These calculated values have been blurred a little, so none is exact.

With exchange and correlation described by approximate DFT-HSE06, the metastable transition level ε(+2/+1) measured down from the CBM for N on O's site next to Si on Al's site in rhombohedral LaAlO3 (R-3c) is about 4.3 eV.
Approximate DFT-HSE06 | V(Ti)-F(O) in anatase titanium dioxide (remark: the host may rearrange around F_O–v_Ti(+1); the host may rearrange around F_O–v_Ti(0)) | metastable transition level ε(+1/0) measured down from the CBM | 1.81 eV
The approximate DFT-HSE06 functional places the metastable transition level ε(−1/−2) measured down from the CBM for Hᵢ-Mg(Hf) in ferroelectric orthorhombic hafnium oxide at about 0.19 eV.
The approximate DFT-HSE06 functional places the metastable transition level ε(−1/−2) measured down from the CBM for B on Si's site next to interstitial Na in α-quartz SiO2 (P3221) (remark: the host may rearrange around B_Si–Na_i(-2); some electrons of B_Si–Na_i(-2) may be the host's own) at about 0.77 eV.
With the approximate DFT-HSE06 functional, the metastable transition level ε(+8/+7) measured down from the CBM for N(O)-Ge(La) in hexagonal lanthanum oxide (P3̄m1) (remark: Ge_La–N_O(+8) may not be converged) works out to about 4.25 eV.
The entry for a Hᵢ center in c-silicon records the approximate DFT-HSE06 metastable transition level ε(+1/0) measured down from the CBM as 0.2 eV.
Using approximate DFT-HSE06, we find that the metastable transition level ε(+1/0) measured down from the CBM for N on O's site next to Si on La's site in hexagonal La2O3 (P-3m1) is about 3.77 eV.
System: V(Sc)-Zr(Sc) in cubic scandium oxide (Ia3̄); functional: approximate DFT-HSE06; metastable transition level ε(0/−1) measured down from the CBM: 3.63 eV.
Our approximate DFT-HSE06 estimate of the metastable transition level ε(+6/+5) measured down from the CBM for Al on Zr's site next to N on O's site in monoclinic ZrO2 (P21/c) (remark: Al_Zr–N_O(+6) has rearranged away from the named sites; Al_Zr–N_O(+6) may not be converged) is about 4.4 eV.
The approximate DFT-HSE06 number for the metastable transition level ε(+2/+1) measured down from the CBM of Hᵢ-Hᵢ in cubic MgO (magnesium oxide) (Fm3̄m) is 2.23 eV.
Going by approximate DFT-HSE06, the metastable transition level ε(+2/+1) measured down from the CBM for Sn(Ga)-O(N) in hexagonal gallium nitride should be about 0.5 eV.
The metastable transition level ε(+2/+1) measured down from the CBM that approximate DFT-HSE06 assigns to Hᵢ-O(P) in zinc-blende gallium phosphide (F4̄3m) is 1.9 eV.
As for As on Si's site next to Sn on Si's site in alpha-quartz SiO2 (P3221) (remark: the host may rearrange around As_Si–Sn_Si(-1)), the metastable transition level ε(0/−1) measured down from the CBM with approximate DFT-HSE06 comes out at 4.15 eV.
The entry for N on O's site next to N on O's site in HfZrO4 (Pc, an ordered alloy) records the approximate DFT-HSE06 metastable transition level ε(0/−1) measured down from the CBM as 1.91 eV.
For the metastable transition level ε(0/−1) measured down from the CBM of N(O)-La(Hf) in monoclinic ordered Hf₀.₅Zr₀.₅O₂ (Pc, alloy with ordered site occupancy), approximate DFT-HSE06 yields about 3.1 eV.
The value we adopt for the approximate DFT-HSE06 metastable transition level ε(−1/−2) measured down from the CBM of Lu(Hf)-In(Hf) in m-hafnium oxide is 4.7 eV.
